# Values estimated by a neural network for possibly hypothetical materials

Calculations on Sr8CeHf7S24 (R-3) with ML-r2SCAN yield a static εr of 25.4.